Properties predicted by machine learning for known or invented materials

1. P-421m BaSe3(100) on I-42d AgAlSe2(110): ML-r²SCAN+rVV10 with HSE06 band edges conduction band offset of BaSe3 with respect to AgAlSe2 -0.39 eV
2. La2Si2O7(011) (P2_1/c)/MnSe(100) (Fm-3m) heterojunction: ML-r²SCAN+rVV10 with HSE06 band edges conduction band offset of La2Si2O7 with respect to MnSe 1.46 eV
3. AlInP2(112) (P-4m2) [zincblende (110)]/ZnGeN2(100) (Pna2_1) heterojunction: ML-r²SCAN+rVV10 with HSE06 band edges conduction band offset of AlInP2 with respect to ZnGeN2 -0.13 eV
4. Sm2O2Te(103) (I4/mmm)/ZnTe(110) (F-43m) heterojunction: ML-r²SCAN+rVV10 with HSE06 band edges (remark: 4f levels left out) conduction band offset of Sm2O2Te with respect to ZnTe -0.28 eV
5. Fm-3m LiH(100) on P63mc CdSe(0001)A: ML-r²SCAN+rVV10 with HSE06 band edges conduction band offset of LiH with respect to CdSe 2.14 eV
6. MgI2(0001) (P-3m1)/BiGaO3(001) (Pcca) heterojunction: ML-r²SCAN+rVV10 with HSE06 band edges conduction band offset of MgI2 with respect to BiGaO3 1.56 eV
7. P63mc CdS(11-20) on I4/mmm Ca4P2O(001): ML-r²SCAN+rVV10 with HSE06 band edges conduction band offset of CdS with respect to Ca4P2O -0.88 eV
8. AlInP2(112) (P-4m2) [zincblende (110)]/ZnO(0001)A (P6_3mc) heterojunction: ML-r²SCAN+rVV10 with HSE06 band edges conduction band offset of AlInP2 with respect to ZnO 1.28 eV
9. Fm-3m NaCl(100) on I-42d CuInSe2(103): ML-r²SCAN+rVV10 with HSE06 band edges conduction band offset of NaCl with respect to CuInSe2 3.12 eV
10. Te(10-10) (P3_121)/HfZrO4(001) (P-1) [baddeleyite (001)] heterojunction, fit 2: ML-r²SCAN+rVV10 with HSE06 band edges conduction band offset of Te with respect to HfZrO4 -1.80 eV
11. InPO4(011) (Cmcm)/Cu2S(101) (P4_32_12) heterojunction: ML-r²SCAN+rVV10 with HSE06 band edges conduction band offset of InPO4 with respect to Cu2S 0.31 eV
12. In2S3(001) (I4_1/amd)/TiO2(110) (P4_2/mnm) heterojunction: ML-r²SCAN+rVV10 with HSE06 band edges conduction band offset of In2S3 with respect to TiO2 0.16 eV